Estimates for ideal, clean interfaces

film of Pm-3m TiRu(100) on 6H silicon carbide (10-10); surrogate r2SCAN+rVV10 (remark: this method failed a lab check: work of separation); work of separation 5.2 J/m²
film of P-6m2 molybdenum phosphide (10-10) on Pa-3 platinum diphosphide (110); surrogate r2SCAN+rVV10 (remark: this method failed a lab check: work of separation); work of separation 1.85 J/m²
R-3m SrCN2(01-12) on Fm-3m K2O(110); surrogate r2SCAN+rVV10; work of separation 0.65 J/m²
film of Cmcm chromium monoboride (111) on Pm-3m ZrRu(100); surrogate r2SCAN+rVV10; work of separation 4.48 J/m²
P63/mmc Ti2AlC(0001) on P63/mmc NbSe2(0001); surrogate r2SCAN+rVV10; work of separation 3.28 J/m²
film of P6/mmm magnesium diboride (10-11) on I41/amd dimolybdenum nitride (001); surrogate r2SCAN+rVV10; work of separation 3.09 J/m²
film of P6/mmm LaZn5(10-10) on Cmcm magnesium dititanate (110); surrogate r2SCAN+rVV10 (remark: this method failed a lab check: work of separation); work of separation 1.72 J/m²
film of Fm-3m ytterbium(111) on Cmcm Pd3Te2(021); surrogate r2SCAN+rVV10; work of separation 2.58 J/m²
film of Fm-3m lanthanum monosulfide (100) on I-42m Cu2ZnSiTe4(001); surrogate r2SCAN+rVV10 (remark: this method failed a lab check: work of separation); work of separation 1.08 J/m²
titanium monosilicide (001) (FeB structure) with a zirconium(0001) overlayer; surrogate r2SCAN+rVV10 (remark: this method has passed no lab check, and failed one on pairs that react); work of separation 3.38 J/m²
film of Pmmn ruthenium diboride (001) on Pmn21 Te2SO7(110); surrogate r2SCAN+rVV10 (remark: this method failed a lab check: work of separation); work of separation 1.56 J/m²
Pm-3m LaPd3(110) on P42/mmc PtS(101); surrogate r2SCAN+rVV10 (remark: this method failed a lab check: work of separation); work of separation 2.36 J/m²
TiAl-ended Ti3AlN(001) (antiperovskite structure) with a palladium(001) overlayer; surrogate r2SCAN+rVV10 (remark: this method has passed no lab check, and failed one on pairs that react); work of separation 4.58 J/m²
film of I-42d cadmium silicon arsenide (101) on Fm-3m strontium fluoride (110); surrogate r2SCAN+rVV10; work of separation 0.34 J/m²
film of P-3m1 zirconium ditelluride (0001) on Fm-3m lead(111); surrogate r2SCAN+rVV10; work of separation 0.55 J/m²
film of P63/mmc PtSn(10-10) on R-3m cadmium chloride (0001); surrogate r2SCAN+rVV10 (remark: this method failed a lab check: work of separation); work of separation 0.27 J/m²